These calculated values have been blurred a little, so none is exact

At the approximate hybrid DFT (HSE06) level, magnesium substituting for hafnium complexed with tin substituting for hafnium (Mg_Hf–Sn_Hf) in monoclinic hafnia (remark: the host may rearrange around Mg_Hf–Sn_Hf(+1); a lower state of Mg_Hf–Sn_Hf(+1) may be missing) shows a (1+/0) thermodynamic transition level above the valence band edge of 1.12 eV.